Read every value below as a machine-learned estimate of what the stated method would give, not as a calculation or measurement. Some random noise has been added.

Next is Sb(0001) on wurtzite-type GaN(11-20) with sulfur impurities at 7.0e14 cm⁻² between them (remark: this method failed its lab check), where ML-predicted r²SCAN+rVV10 puts the relaxed work of separation at 0.6 J/m².
The ML-predicted DFT-HSE06 pair binding energy for neutral defects (isolated defects minus complex) for H incorporated on the As sublattice adjacent to Cu at an interstitial site in AlAs is about 2.3 eV.
Applied to Mn on Ge's site next to interstitial Ta in diamond-cubic Ge (Fd-3m), ML-predicted DFT-HSE06 gives the pairing energy for neutral pair from neutral constituents (energy cost of separating the pair) as about 3.0 eV.
Within the ML-predicted DFT-HSE06 approximation, the binding energy (positive if they attract) (between neutral defects) for the (As(Ge) + W(i)) complex in zincblende Si0.5Ge0.5 (an ordered alloy) takes the value 0.2 eV.
Property: E_bind (positive = bound) for neutral pair from neutral constituents; system: a B interstitial defect paired with a Mn interstitial defect in zinc-blende SiGe (an ordered alloy); ML-predicted DFT-HSE06 value: 2.48 eV.
We consider the Hf_i-Hf_i complex in cubic zinc telluride, for which the ML-predicted DFT-HSE06 E_b for neutral defects (> 0 is attractive) is 0.7 eV.
ML-predicted DFT-r2SCAN | an extra iron atom between lattice sites at the buried interface of Hf3Si2-covered Si(111) (remark: an idealized interface) | best-site segregation energy | -2.67 eV
The ML-predicted DFT-HSE06 value of the binding energy of the complex for neutral defects (> 0 is attractive) for ruthenium in an interstitial position neighboring copper in an interstitial position (Ru_i–Cu_i) in diamond-cubic Ge (Fd-3m) is 0.3 eV.
Entry for an extra niobium atom between lattice sites added to a vacant site bordered by two Al in substitutional positions in diamond cubic Si (Fd-3m): ML-predicted DFT-HSE06 incremental binding energy (separate cluster and interstitial minus the combined complex, all neutral) = about 2.3 eV.
[ML-predicted r²SCAN+rVV10] The work of adhesion (energy per area to part the interface into relaxed surfaces, leaving the impurity where the energy is lower) for the NiAl(110)-on-ζ-Fe2N-type Mo2C(111) interface carrying boron at a dose of 4.1e14 cm^-2 (remark: this method has passed no lab check, and failed one on pairs that react) is 3.43 J/m².
